ML-r2SCAN+rVV10 predicts that PdKI3 (#14) has an estimated dE_g^dir/d ln V of 1.35 eV.
ML-r2SCAN+rVV10 gives ZrSrNaSbO6 (#216) an estimated dE_g^dir/d ln V of -10.05 eV.
ML-r2SCAN+rVV10 predicts that Na2O (Fm-3m) has an estimated dE_g^dir/d ln V of -4.63 eV.
ML-r2SCAN+U predicts that ScNi2ErO5 (#36) (remark: 4f levels left out) has an estimated dE_g^dir/d ln V of 1.79 eV.
ML-r2SCAN gives Sc3PS6 (#36) an estimated dE_g^dir/d ln V of 1.42 eV.
ML-r2SCAN+rVV10 predicts that Sn3AsP2H15C6O9 (#9) has an estimated dE_g^dir/d ln V of 2.18 eV.
ML-r2SCAN predicts that Cd2BiNaF8 (#139) has an estimated dE_g^dir/d ln V of -2.57 eV.
ML-r2SCAN+rVV10 gives C14H26N4 (#2) an estimated dE_g^dir/d ln V of 0.46 eV.